Values estimated by a neural network for known or invented materials (not simulated directly)

## monoclinic C13H13Cl2NO [P2_1, #4]
ML-hybrid DFT (HSE06) results
estimated electronic band gap: 4.49 eV